Estimated by a model fitted to DFT

Formula, Space group, Case, Theory, Remark, Result
BN, F-43m, "nearest-neighbor pair of an extra, interstitial F atom and an Al_B substitution", ML-HSE06, -, binding energy (positive if they attract) (Fermi level at the conduction band's bottom) 0.6 eV
"hafnon, HfSiO4", -, nearest-neighbour pair of Y occupying one Hf site and one F atom in an interstitial position, estimated HSE06, shallow levels aren't counted, transition level above valence band (-1/-2) 2.05 eV
cubic GaP, -, Al occupying one Ga site with C substituting for P as its nearest neighbour, ML-estimated HSE06, -, binding energy (positive if they attract) (between neutral defects) 0.05 eV
zinc-blende CdTe, F-43m, nearest-neighbor pair of a Cd vacancy and Mg substituting for Cd, surrogate HSE06, -, binding energy evaluated at the conduction band's bottom 0.04 eV
α-GaN, -, one Ta atom in place of a host Ga atom paired with the Sn_Ga substitutional defect at nearest-neighbour distance, estimated HSE06, -, binding energy when E_F lies at the valence band's top -0.87 eV
monoclinic ZrO2, -, nearest-neighbour pair of Na at an interstitial site and interstitial H, estimated HSE06, -, binding energy of the pair in charge state 0 0.5 eV
wurtzite AlN, -, beryllium on the aluminum site beside an Ag_Al substitution, surrogate HSE06, -, fixed-charge binding energy (q = -3) -0.87 eV
4H-SiC, -, nearest-neighbour pair of As occupying one Si site and the S-on-C substitution, ML-estimated HSE06, shallow levels aren't counted, +2/+1 thermodynamic level below the CBM 1.62 eV